- AgCl6TcTl (space group P-31c, no. 163): ML-r²SCAN+rVV10 electron band mass 8.0 mₑ
- As2CaSr2 (space group C2, no. 5), lithium substituting for arsenic (Li_As), in the growth that favours it most: ML-r²SCAN+rVV10 with HSE06 band edges (remark: further charges may be stable) defect formation enthalpy with the Fermi energy at midgap 1.53 eV
- As4CdMgSi2 (space group P-1, no. 2): ML-r²SCAN electronic dielectric constant 10.0
- GdCd5Co3Pd3Pt2 (space group R3m): ML-r²SCAN modulus of rigidity (G) 37.3 GPa
- Fe2(ClPO3)F2 (space group Pnma): ML-HSE06 electronic dielectric constant 2.70
- AgTeY2 (space group Cmcm, no. 63), (010) face: ML-r²SCAN work function Φ 3.49 eV
- LaGa2(0001) (P6/mmm)/AlP(110) (F-43m) interface: ML-r²SCAN+rVV10 with HSE06 band edges (remark: this method failed a lab check) n-type Schottky barrier 0.60 eV
- Cr(110) in contact with ZrC(110): ML-r²SCAN+rVV10 (remark: this method failed a lab check) work of separation 4.35 J/m²
- Cl6CrRbSn (space group P312, no. 149): ML-r²SCAN+U+rVV10 ΔE_f -1.49 eV per atom
- PtY2Zr (space group P1, no. 1): ML-r²SCAN ΔE_f -0.67 eV per atom
- niobium phosphide (NbP) (space group P-6m2, no. 187), (11-20) face: ML-r²SCAN work function Φ 4.04 eV
- Cl4CoGe10H14O4 (space group C2/c, no. 15), neutral missing hydrogen atom (v_H), H-rich: ML-r²SCAN+rVV10 defect formation energy 1.03 eV
- C2Fe2V (space group Cmcm, no. 63), (130) face: ML-RPBE hydrogen adsorption energy calculated with the RPBE functional -0.33 eV
- amorphous Si77Al23 oxynitride with 65% N: ML-r²SCAN+rVV10 (remark: a learned potential made the glass) Young's modulus of elasticity 198 GPa
- amorphous H43Mg38La19 oxynitride with 5% N: ML-r²SCAN with HSE06's shift (remark: a learned potential made the glass; this method failed a lab check) estimated E_Tauc 4.87 eV
- CsF(110) (Fm-3m) grown on CuInTe2(001) (I-42d), coincidence cell 2: ML-r²SCAN+rVV10 (remark: this method failed a lab check) work of separation 0.22 J/m²
- RaZnSnS4 (space group R-3m): ML-r²SCAN effective mass of holes 1.10 mₑ
- Ru contact to diamond(001): ML-r²SCAN with HSE06 band edges (remark: this method failed a lab check) n-type Schottky barrier 4.39 eV
- Ta2Se–1L-TiS3 interface: ML-r²SCAN+rVV10 unrelaxed work of adhesion 0.44 J/m²
- AlN3SiSr (space group Pmn2_1, no. 31): ML-r²SCAN+rVV10 electron band mass 0.71 mₑ
- Ta(100) (Im-3m)/GaF3(0001) (R-3c) interface: ML-r²SCAN+rVV10 with HSE06 band edges (remark: this method failed a lab check) n-type Schottky barrier 1.11 eV
- ScZn12 contact to Ga2AsP(110): ML-r²SCAN with HSE06 band edges (remark: this method failed a lab check) n-type Schottky barrier 0.95 eV
- In2WO6 (space group P2/c), at 300 K: ML-r²SCAN κ_lat without phonon-isotope scattering 6.8 W/m·K
- O6RhSr2Ti (space group Fm-3m, no. 225), neutral missing oxygen atom (v_O), O-rich: ML-r²SCAN defect formation energy 2.84 eV
- Ag3Al3O18Ti2Zr4 (space group C2/c, no. 15): ML-HSE06 estimated bandgap energy 3.57 eV
- amorphous Nb2O5–HfO2 (37 mol% Nb2O5, 63 mol% HfO2): ML-r²SCAN+rVV10 (remark: a learned potential made the glass) formation energy -3.22 eV per atom
- YRh2(111) (Fd-3m)/MgSiN2(010) (Pna2_1) interface: ML-r²SCAN+rVV10 with HSE06 band edges (remark: this method failed a lab check) n-type Schottky barrier 2.87 eV
- CaMnO3Sc2Se3 (space group C2, no. 5): ML-r²SCAN+U (remark: without LO-TO splitting) highest phonon wavenumber at q = 0 (without LO–TO splitting) 579 cm-1
- ordered Ga0.2Al0.8N (space group Cmc2_1, no. 36): ML-r²SCAN modulus of rigidity (G) 129 GPa
- Ti4P3 contact to ZnSe(001): ML-r²SCAN with HSE06 band edges (remark: this method failed a lab check) n-type Schottky barrier 1.01 eV
- LaGa0.75Sc0.25O3/BaSn0.25Ti0.75O3 on AgTaO3(001): an ML model of a dielectric-dependent hybrid + SOC (remark: this method failed a lab check) band offset CBM(BaSn0.25Ti0.75O3) − CBM(LaGa0.75Sc0.25O3) -2.96 eV
- Ba(110) in contact with LaAlO3(10−14): ML-r²SCAN+rVV10 (remark: this method failed a lab check) work of separation 1.02 J/m²